1. scheelite-type KIO4, O-site C: ML-DFT-HSE06 (remark: further charges may be stable) trap level E_t − E_v (+1/0) 2.99 eV
2. FrUTe2 in P6_3/mmc, Te-site Sb: ML-r2SCAN+rVV10 with HSE06 band edges (remark: further charges may be stable) trap level E_t − E_v (+1/0) 0.06 eV